Approximate values from a learned model for materials that may not exist (not simulated directly):

| Compound | Symmetry | System | Functional | Remark | Result |
|---|---|---|---|---|---|
| Sc₄C₃ (scandium carbide) | I-43d, No. 220 | Ga replacing C (GaC), at the defect's most favorable μ limit | ML-r2SCAN with HSE06 band edges | further charges may be stable | E_form (EF at midgap) 3.6 eV |
| HfTa₄InN₉ (hafnium tantalum indium nitride) | P4/mbm, No. 127 | - | ML-r2SCAN meta-GGA | - | average lattice thermal conductivity κL at 300 K without isotope scattering (Boltzmann transport equation, r2SCAN) 4 W m-1 K-1 |
| ordered Cd₀.₇₅Zn₀.₂₅S | P-43m, No. 215 | S-on-Zn antisite defect (SZn) | ML-DD-RSH-CAM | further charges may be stable | (1+/0) donor level above the valence band 1.2 eV |
| amorphous SnO₂–Ga₂O₃–ZnO (76.4 mol% SnO₂, 12.4 mol% Ga₂O₃, 11.2 mol% ZnO) | - | - | ML-r2SCAN meta-GGA | a learned potential made the glass | static dielectric constant 14 |
| Ca₃TiO₃B | Cm, No. 8 | - | ML-r2SCAN meta-GGA | - | bulk elastic modulus 97 GPa |
| Pt(001) on top of RuO₂(101) (rutile type) | - | - | ML-r2SCAN+rVV10 | this method failed a lab check | separation work 2.3 J/m² |
| amorphous Ge38As21Se41 | - | - | ML-r2SCAN+D3 | a learned potential made the glass | estimated gap without tail states 1.4 eV |
| Mo₃₂OS₆₃ | P3m1, No. 156 | at a temperature of 300 K | ML-r2SCAN+rVV10 | - | phonon thermal conductivity of the isotopically pure crystal 36 W m-1 K-1 |